Properties predicted by machine learning for materials that may not exist.

Ag1 K1 O1 (space group F222), (100)-oriented surface, from the bulk band edges by ML-hybrid DFT (HSE06) => ionization energy 4.25 eV
Ag1 Ga5 S8 (space group P-42m), (110)-oriented surface, from the bulk band edges by ML-hybrid DFT (HSE06) => ionization energy 6.52 eV
NaLi2VO4 (space group I-42m), (001) surface, from the bulk band edges by ML-r²SCAN+U => ionization energy 5.90 eV
Cs2NiO4 (space group Pnma), (010) surface, from the bulk band edges by ML-hybrid DFT (HSE06) => ionization energy 5.79 eV
La2 O11 Se4 (space group C2/c), (310)-oriented surface, from the bulk band edges by ML-hybrid DFT (HSE06) => ionization energy 7.21 eV
Mg2 O5 Si1 (space group Imm2), (011)-oriented surface, from the bulk band edges by ML-hybrid DFT (HSE06) => ionization energy 7.67 eV
Ag2 Ba1 Ge1 S4 (space group I222), (001)-oriented surface, from the bulk band edges by ML-hybrid DFT (HSE06) => ionization energy 5.18 eV
Al2 Be1 Te4 (space group Amm2), (001)-oriented surface, from the bulk band edges by ML-hybrid DFT (HSE06) => ionization energy 5.28 eV
H2 O6 S1 Th1 (space group P2), (011)-oriented surface, from the bulk band edges by ML-DFT (r2SCAN) => ionization energy 7.90 eV
CdTiO3 (space group R-3), (11-20) surface, from the bulk band edges by ML-hybrid DFT (HSE06) => ionization energy 7.90 eV
tin dioxide (SnO2) (space group Pnnm), (010)-oriented surface, from the bulk band edges by ML-DFT (r2SCAN) => ionization energy 8.25 eV
Ra5Ag10HfGe4S20 (space group C2), (001) surface, from the bulk band edges by ML-hybrid DFT (HSE06) => ionization energy 4.92 eV
indium selenide bromide (InSeBr) (space group Pnma), (100)-oriented surface, from the bulk band edges by ML-r²SCAN+rVV10 => ionization energy 6.84 eV
As5 Li1 Rb2 Si4 Te2 (space group Cmc2_1), (310)-oriented surface, from the bulk band edges by ML-hybrid DFT (HSE06) => ionization energy 4.82 eV
yttrium phosphate (YPO4) (space group P-1), (010)-oriented surface, from the bulk band edges by ML-DFT (r2SCAN) => ionization energy 7.68 eV
Cd1 K2 S4 Si1 (space group C2), (20-1)-oriented surface, from the bulk band edges by ML-r²SCAN+rVV10 => ionization energy 5.06 eV
CaRu2O6 (space group Pnma), (010) surface, from the bulk band edges by ML-hybrid DFT (HSE06) => ionization energy 6.69 eV
NaTbP2Se6 (space group P-1), (101) surface, from the bulk band edges by ML-DFT (r2SCAN) (remark: 4f levels left out) => ionization energy 5.69 eV
O8 Si1 Zr3 (space group I-42m), (101)-oriented surface, from the bulk band edges by ML-hybrid DFT (HSE06) => ionization energy 7.22 eV
Cu1 S3 Tl1 U1 (space group Cmcm), (112)-oriented surface, from the bulk band edges by ML-DFT (r2SCAN) => ionization energy 4.69 eV
C2 Ge1 O4 (space group C2/c), (20-3)-oriented surface, from the bulk band edges by ML-hybrid DFT (HSE06) => ionization energy 7.45 eV
F6 In2 Sb1 (space group Fmmm), (010)-oriented surface, from the bulk band edges by ML-r²SCAN+rVV10 => ionization energy 4.86 eV
Li1 O1 Te1 Y1 (space group P4/nmm), (001)-oriented surface, from the bulk band edges by ML-DFT (r2SCAN) => ionization energy 4.70 eV
Cl3 Fr1 H2 (space group C2/c), (10-1)-oriented surface, from the bulk band edges by ML-hybrid DFT (HSE06) => ionization energy 7.80 eV